# Properties predicted by machine learning for real and hypothetical materials (not simulated directly)

When the (100) surface of Ca5Pd2 [C2/c] is calculated with ML-DFT-r2SCAN, the γ_surf is 0.62 J m-2.